Output of a DFT surrogate for possibly hypothetical materials (not first-principles results):

ML-r2SCAN+rVV10 with HSE06 band edges predicts that MoSi₂ (001) deposited on Cu₂MgSiSe₄ (010) (remark: this method failed a lab check) has a Schottky barrier to the conduction band of 0.86 eV.
ML-r2SCAN+rVV10 with HSE06 band edges predicts that TiAl₃ (112) deposited on MgRh₂O₄ (100) (remark: this method failed a lab check) has a Schottky barrier to the conduction band of 1.54 eV.
ML-r2SCAN+rVV10 with HSE06 band edges predicts that CuAu₃ (110) deposited on AgAlS₂ (103) (remark: this method failed a lab check) has a Schottky barrier to the conduction band of 1.75 eV.
ML-r2SCAN+rVV10 with HSE06 band edges predicts that P42/nmc Nb4O5(100) on Pm-3m K3AuO(100) (remark: this method failed a lab check) has a Schottky barrier to the conduction band of 0.00 eV.
ML-r2SCAN+rVV10 with HSE06 band edges predicts that Fm-3m Au(100) on I-4 ZnAl2Se4(100) (remark: this method failed a lab check) has a Schottky barrier to the conduction band of 1.66 eV.
ML-r2SCAN+rVV10 with HSE06 band edges predicts that MgAu (110) deposited on Bi₂Te₃ (0001) (remark: this method failed a lab check) has a Schottky barrier to the conduction band of -0.86 eV.
ML-r2SCAN+rVV10 with HSE06 band edges predicts that PrB₆ (111) deposited on CaMg₂N₂ (0001) (remark: this method failed a lab check; 4f levels left out) has a Schottky barrier to the conduction band of 1.99 eV.
ML-r2SCAN+rVV10 with HSE06 band edges predicts that Mo (110) deposited on BaTiF₆ (112̄0) (remark: this method failed a lab check) has a Schottky barrier to the conduction band of 0.56 eV.
ML-r2SCAN+rVV10 with HSE06 band edges predicts that P4/mmm TiAl(101) on Cmc21 Si2N2O(010) (remark: this method failed a lab check) has a Schottky barrier to the conduction band of 3.53 eV.
ML-r2SCAN+rVV10 with HSE06 band edges predicts that ScPt₃ (100) deposited on rhombohedral GeTe (112̄0) (remark: this method failed a lab check) has a Schottky barrier to the conduction band of 0.64 eV.
ML-r2SCAN+rVV10 with HSE06 band edges gives LaCuO₃ (101̄4) deposited on CaMnO₃ (010) (remark: this method failed a lab check) a Schottky barrier to the conduction band of 0.34 eV.
ML-r2SCAN+rVV10 with HSE06 band edges gives HfSi (001) deposited on ScVO₄ (101) (remark: this method failed a lab check) a Schottky barrier to the conduction band of 0.29 eV.